Within ML-r2SCAN, Ca3O4 [#12] (300 K) is found to have a phonon thermal conductivity of the isotopically pure crystal of 9 W/(m·K).
Ga2SiTe [#122] was studied in ML-r2SCAN+rVV10, where its isotopically pure average lattice thermal conductivity at 300 K (r2SCAN, BTE) equals 13 W/(m·K).
CaY2Te4 [#62] (temperature: 300) was studied in ML-r2SCAN, where its isotopically pure average lattice thermal conductivity at 300 K (r2SCAN, BTE) equals 1.6 W/(m·K).
KRbNa6Te2O10 [#2] (300 K) was studied in ML-r2SCAN, where its phonon thermal conductivity of the isotopically pure crystal equals 1.6 W/(m·K).